Estimated by a model fitted to DFT

ML-HSE06 run on rutile GeO2 in P42/mnm, first-neighbour pair formed by a single Cr interstitial and As on the Ge sublattice (remark: shallow levels aren't counted) finished: ε(+4/+3) above the valence band maximum = 0.87 eV